# Neural-network predictions for materials that may not exist

| Compound | Symmetry | Functional | Predicted band gap [eV] |
|---|---|---|---|
| rhombohedral CeHf6N9 | No. 148 | ML-r²SCAN | 0.0 |